Within ML-hybrid DFT (HSE06), a missing Ti atom (V_{Ti}) in palladium titanium oxide (PdTiO₄) in C2/m, monoclinic (remark: further charges may be stable) is found to have a (+1/0) donor level above the valence band of 0.76 eV.
Within ML-r²SCAN+rVV10 with HSE06 band edges, orthorhombic indium(I) bromide (010) on cubic barium stannate (110) is found to have a valence band offset Ev(InBr) − Ev(BaSnO₃) of 2.78 eV.
Within ML-r²SCAN+rVV10, InGaSe5 in Cc is found to have a hole eff. mass of 1.35 m₀.
Within ML-RPBE, intermetallic FeCuIn₂ (100) in P4/mmm, tetragonal is found to have a RPBE adsorption energy of H of -0.08 eV.
niobium deposited on c-BN(001) was studied in ML-r²SCAN with HSE06 band edges (remark: this method failed a lab check), where its n-type Schottky barrier height equals 3.22 eV.
Si₁₁As₁₂P₂ in Pmn2₁, orthorhombic was studied in ML-hybrid DFT (HSE06), where its electronic dielectric constant equals 10.1.
Within ML-HSE06 with spin–orbit coupling, Si₀.₈₄₃₇₅Ge₀.₁₅₆₂₅/Ge₀.₉₆₈₇₅Sn₀.₀₃₁₂₅ on a (110) GaAs substrate (remark: this method failed a lab check) is found to have a valence band offset Ev(Si₀.₈₄₃₇₅Ge₀.₁₅₆₂₅) − Ev(Ge₀.₉₆₈₇₅Sn₀.₀₃₁₂₅) of -0.59 eV.
strontium zirconate/YSc₀.₇₅In₀.₂₅O₃ on a (001) BiInO₃ substrate was studied in an ML model of a dielectric-dependent hybrid with spin–orbit coupling (remark: this method failed a lab check), where its conduction band offset Ec(YSc₀.₇₅In₀.₂₅O₃) − Ec(SrZrO₃) equals 0.83 eV.
hafnium cobalt silicide (Hf₄Co₄Si₇) in I4/mmm, tetragonal was studied in ML-DFT (r2SCAN), where its formation enthalpy equals -0.75 eV/atom.
zirconium chromium nitride (Zr₄CrN₄) in I4/m, tetragonal was studied in ML-DFT (r2SCAN), where its rigidity modulus equals 136 GPa.
Within ML-r²SCAN+rVV10 with HSE06 band edges, an antimony(01-12) contact to 1L-PdS₂ (remark: this method failed a lab check) is found to have an n-type Schottky barrier height of 0.48 eV.
Within ML-DFT (r2SCAN), technetium arsenide (Tc₂As₃) in P-1, triclinic is found to have an average linear thermal expansion coefficient at room temperature of 7.3 10⁻⁶/K.
Within ML-hybrid DFT (HSE06), a Si-on-Al substitution (Si_{Al}) in copper gallium aluminum oxide (Cu₂GaAlO₄) in P-3m1, trigonal (remark: further charges may be stable) is found to have a (+1/0) donor level above the valence band of 2.85 eV.
Within ML-r²SCANh, silver aluminum sulfide in I-42d, tetragonal is found to have a static εr of 7.3.
melt-quenched amorphous indium-arsenic-selenium (22 at.% In, 17 at.% As and 61 at.% Se) was studied in ML-r²SCAN with HSE06's shift (remark: a learned potential made the glass; this method failed a lab check), where its predicted Tauc optical gap equals 1.43 eV.
Within ML-r²SCAN+rVV10, a Pt₃Sn(111) contact to 1L-SnO is found to have an unrelaxed work of separation W_sep of 1.92 J m⁻².
F-43m CdSe(111)A on P4/nmm LaOF(101) was studied in ML-r²SCAN+rVV10 (remark: this method failed a lab check), where its work of separation equals 0.73 J m⁻².
A neutral missing Sb atom (V_{Sb}) in LiSbTe₂ in P-3m1, trigonal (under antimony-rich conditions) was studied in ML-r²SCAN+rVV10, where its defect formation enthalpy ΔHf equals 1.37 eV.
Mn₃CrMo₃AsO₁₆ in Cc, monoclinic (at a temperature of 300 K) was studied in ML-r²SCAN+U, where its isotopically pure lattice thermal conductivity equals 2.69 W/m-K.
The Y_Ga + Ga_Y antisite pair in strontium yttrium gallium oxide (Sr₂YGaO₅) in Cc, monoclinic (charge: 0) was studied in ML-DFT (r2SCAN), where its formation energy of a pair of neighbouring anti-site defects equals 1.79 eV.
Within ML-DFT (r2SCAN), Au₃SiBi₂ in Imm2, orthorhombic is found to have a bulk modulus K of 82 GPa.
A F-on-Se substitution (F_{Se}) in LiCuHgSiSe₄ in I-4, tetragonal was studied in ML-hybrid DFT (HSE06) (remark: further charges may be stable), where its (+1/0) donor level above the valence band equals 1.30 eV.
Cs₃U₂O₆(PO₄) in C2/c, monoclinic was studied in ML-DFT (r2SCAN), where its conduction-band effective mass equals 46 m₀.
Within ML-r²SCAN+rVV10, TiBe₄Cd₄Sn₇As₁₆ in Pm, monoclinic is found to have a conduction-band effective mass of 0.244 m₀.
Within ML-r²SCAN+rVV10 with HSE06 band edges, a F-on-Te substitution (F_{Te}) in copper niobium telluride (Cu₃NbTe₄) in P-43m, cubic (remark: further charges may be stable) is found to have a (+1/0) donor level above the valence band of 1.04 eV.
lead mercury protactinium bromide (PbHgPaBr₆) in P-31c, trigonal was studied in ML-DFT (r2SCAN), where its electronic contribution to the dielectric constant from r2SCAN equals 4.00.
cubic barium sulfide (100) with an antifluorite sodium oxide (111) overlayer, coincidence cell 2 was studied in ML-r²SCAN+rVV10 (remark: this method failed a lab check), where its work of separation equals 0.36 J m⁻².
Migration of the O interstitial in potassium erbium oxide (KErO₂) in P6₃/mmc, hexagonal (path: the easiest) was studied in ML-HSE06 on a learned potential's paths, where its migration energy equals 0.71 eV.
In₀.₄₃₇₅Al₀.₅₆₂₅As₀.₄₃₇₅P₀.₅₆₂₅/In₀.₆₂₅Al₀.₃₇₅P on a (001) GaAs substrate was studied in ML-HSE06 with spin–orbit coupling (remark: this method failed a lab check), where its conduction band offset Ec(In₀.₆₂₅Al₀.₃₇₅P) − Ec(In₀.₄₃₇₅Al₀.₅₆₂₅As₀.₄₃₇₅P₀.₅₆₂₅) equals 0.08 eV.
Within ML-hybrid DFT (HSE06), the (101) surface of Rb2Se5 in P212121 (from the bulk band edges) is found to have a valence band maximum below the vacuum level of 4.78 eV.
Within ML-r²SCAN+rVV10 with HSE06 band edges, cubic YAG(110) with a cubic titanium nitride (100) overlayer (remark: this method failed a lab check) is found to have an n-type Schottky barrier height of 1.71 eV.
Within ML-DFT (r2SCAN), yttrium gold silicide (YAuSi) in Pnma, orthorhombic is found to have a bulk resistivity at room temperature of 59 μΩ·cm.